Predictions of a model fitted to DFT for known or invented materials (not first-principles results)

With ML-r2SCAN meta-GGA, we obtain for Sn2Co16Al14Ti2Rb (Cmmm) a Drude plasma frequency of 2.79 eV.

Calculations on the (0001) surface of BaTiSn9O12 (P63mc) (from the bulk band edges) with ML-HSE06 hybrid DFT yield an ionisation energy of 5.21 eV.

With ML-r2SCAN meta-GGA, we obtain for the Hf5B2 (111) surface (Cmmm) a surface formation energy of 2.27 J/m^2.

Calculations on B8SbAs7 (F-43m) with ML-r2SCAN meta-GGA yield a hole eff. mass of 0.317 m0.

Calculations on Cu2Pb2Br5 (Ima2) with ML-r2SCAN+rVV10 yield an estimated electronic band gap of 0.62 eV.

Calculations on the ZnPtSrSi2 (001) surface (I-4m2) with ML-r2SCAN meta-GGA yield a surface formation energy of 1.28 J/m^2.

With ML-r2SCAN+rVV10, we obtain for melt-quenched amorphous Al0.77La0.23O0.879N0.414 (remark: a learned potential made the glass) a formation energy per atom of -2.69 eV per atom.

Calculations on a film of BaSi6 on diamond(110) with ML-r2SCAN meta-GGA yield an interfacial energy of 3.11 J/m^2.

Calculations on melt-quenched amorphous 61.9Ga2O3–28.6Al2O3–9.5SnO2 (mol%) with ML-r2SCAN+rVV10 (remark: a learned potential made the glass) yield a density of 4.78 g/cm³.

Calculations on Au(111) on LiGaO2(100) (β-NaFeO2 structure) with ML-r2SCAN+rVV10 with HSE06 band edges yield a φ_Bn of 2.41 eV.

Calculations on Fe3O2I2 (P31m) with ML-r2SCAN+rVV10 yield an estimated electronic band gap of 0.40 eV.

With ML-r2SCAN meta-GGA, we obtain for Mn3Sc2O6 (Pnnm) an estimated electronic band gap of 1.98 eV.

With ML-r2SCAN+rVV10, we obtain for a single arsenic impurity atom in C (P63/mmc) a ΔH_sol (elemental solute reference) of 6.08 eV.

With ML-r2SCAN meta-GGA, we obtain for Nb4AuC2Se (P-6m2) a shear modulus of 91 GPa.

Calculations on amorphous Hf76Al24 oxynitride with 33% N with ML-r2SCAN with HSE06's shift (remark: a learned potential made the glass; this method failed a lab check) yield an estimated Tauc gap of 3.73 eV.

With ML-DD-RSH-CAM with spin-orbit coupling, we obtain for GaAlMg2Si2H2 (P21/c) an estimated electronic band gap of 0.83 eV.